Surrogate-model predictions

{"compound": "Pd3Sn(100)/WSi2(001)", "method": "estimated r2SCAN+rVV10", "separation work [J/m^2]": 4.2}
{"compound": "Y2C(0001)/Lu(0001)", "method": "estimated r2SCAN+rVV10", "separation work [J/m^2]": 2.2}
{"compound": "Fd-3m ZnRh2O4(110) on P63/mmc BN(0001)", "method": "estimated r2SCAN+rVV10", "separation work [J/m^2]": 0.8}
{"compound": "HgIn(01-12)/HoTl(100)", "method": "estimated r2SCAN+rVV10", "separation work [J/m^2]": 2.1}
{"compound": "YZn(100)/Y4C5(110)", "method": "estimated r2SCAN+rVV10", "separation work [J/m^2]": 2.3}
{"compound": "Ho(0001)/YGe(010)", "method": "estimated r2SCAN+rVV10", "separation work [J/m^2]": 2.4}
{"compound": "Pnma Cr3C2(101) on Fm-3m Ag(110)", "method": "estimated r2SCAN+rVV10", "separation work [J/m^2]": 2.3}
{"compound": "Li2ZrF6(10-10)/Ca3SnO(110)", "method": "estimated r2SCAN+rVV10", "separation work [J/m^2]": 0.5}
{"compound": "MoP(10-11)/monoclinic Ga2O3(100)", "method": "estimated r2SCAN+rVV10", "remark": "this method failed a lab check: work of separation", "separation work [J/m^2]": 1.2}
{"compound": "Ti(0001) on V-ended V2AlC(0001) (211 MAX structure)", "method": "estimated r2SCAN+rVV10", "remark": "this method has passed no lab check, and failed one on pairs that react", "ideal work of separation (W_sep) [J/m^2]": 5}
{"compound": "Ta2GaC(0001)/Rb2SnCl6(111)", "method": "estimated r2SCAN+rVV10", "remark": "this method failed a lab check: work of separation", "separation work [J/m^2]": 1.7}
{"compound": "Sr2NBr(10-14)/CaI2(0001)", "method": "estimated r2SCAN+rVV10", "separation work [J/m^2]": 0.3}
{"compound": "Pm-3m TbMg(111) on I-42d AgGaTe2(110)", "method": "estimated r2SCAN+rVV10", "remark": "this method failed a lab check: work of separation", "separation work [J/m^2]": 2.3}
{"compound": "Nb5Si3(100)/Li(110)", "method": "estimated r2SCAN+rVV10", "separation work [J/m^2]": 2.1}
{"compound": "GaAs(111)B/NaLuS2(0001)", "method": "estimated r2SCAN+rVV10", "separation work [J/m^2]": 0.9}
{"compound": "Ir(001) on ScB2(10−11) (aluminium diboride structure)", "method": "estimated r2SCAN+rVV10", "remark": "this method has passed no lab check, and failed one on pairs that react", "ideal work of separation (W_sep) [J/m^2]": 4.7}